Compound & Theory & Hole barrier from Sb₂S₃ into BP [eV] \\
\hline
Sb₂S₃ (100)/BP (110) stack & ML-r2SCAN+rVV10 with HSE06 band edges & -0.54 \\